| compound | method | remark | gate electrode EWF [eV] |
|---|---|---|---|
| amorphous Al2O3 with a crystalline Hf3CN4 overlayer, with 2 O/nm² at the interface | ML-r²SCAN | a learned potential made the glass; this method failed a lab check | 4.02 |
| amorphous ZrO2 with a crystalline WAlC2 overlayer | ML-r²SCAN | a learned potential made the glass; this method failed a lab check | 4.28 |
| amorphous SiO2 with a Ga3Be overlayer | ML-r²SCAN | a learned potential made the glass; this method failed a lab check | 4.10 |
| InIr on amorphous ZrO2 with 4.5 O/nm² between them | ML-r²SCAN | a learned potential made the glass; this method failed a lab check | 4.82 |
| CaCo on amorphous ZrO2 | ML-r²SCAN | a learned potential made the glass; this method failed a lab check | 3.53 |
| amorphous Al2O3 with a largely disordered TaPt overlayer | ML-r²SCAN | a learned potential made the glass; this method failed a lab check | 4.37 |
| Re3Be on amorphous Al2O3 | ML-r²SCAN | a learned potential made the glass; this method failed a lab check | 4.11 |
| amorphous ZrO2 with an AgSc overlayer | ML-r²SCAN | a learned potential made the glass; this method failed a lab check | 3.59 |
| amorphous HfSiO4 with a crystalline Nb3Al overlayer | ML-r²SCAN | a learned potential made the glass; this method failed a lab check | 4.06 |
| amorphous HfO2 with an AuTc overlayer | ML-r²SCAN | a learned potential made the glass; this method failed a lab check | 4.56 |
| amorphous Al2O3 with a largely disordered Rh3Y overlayer, with 7 O/nm² at the interface | ML-r²SCAN | a learned potential made the glass; this method failed a lab check | 4.88 |
| crystalline Ir3Sc on amorphous ZrO2 | ML-r²SCAN | a learned potential made the glass; this method failed a lab check | 4.30 |
| amorphous Al2O3 with a largely disordered AlIr overlayer, with 7 O/nm² at the interface | ML-r²SCAN | a learned potential made the glass; this method failed a lab check | 4.81 |
| amorphous HfSiO4 with a Ca3W overlayer | ML-r²SCAN | a learned potential made the glass; this method failed a lab check | 3.65 |
| amorphous ZrO2 with a W3Ni overlayer | ML-r²SCAN | a learned potential made the glass; this method failed a lab check | 4.11 |
| amorphous HfSiO4 with a CaCr overlayer, with 2 O/nm² at the interface | ML-r²SCAN | a learned potential made the glass; this method failed a lab check | 3.73 |